Crystal	Method	Remark	Density [g/cm3]
glassy Zn0.75Sc0.25O0.61N0.34	ML-r²SCAN+rVV10	a learned potential made the glass	5.0
glassy Si0.77Zn0.23O0.73N0.7	ML-r²SCAN+rVV10	a learned potential made the glass	3.2
amorphous W68B27Si5	ML-r²SCAN	a learned potential made the glass	16.2
amorphous La57Al22Ti21 oxynitride with 65% N	ML-r²SCAN+rVV10	a learned potential made the glass	5.4
glassy SiO2-GeO2-ZnO (molar ratio 63:29:8)	ML-r²SCAN+rVV10	a learned potential made the glass	2.8
glassy In2O3-Ga2O3-SiO2 (molar ratio 29.2:24.6:46.2)	ML-r²SCAN+rVV10	a learned potential made the glass	4.9
glassy Sb49Ta36As15	ML-r²SCAN+rVV10	a learned potential made the glass	9.4
glassy B2O3-SiO2-CaO (molar ratio 33.3:57.3:9.3)	ML-r²SCAN+rVV10	a learned potential made the glass	2.1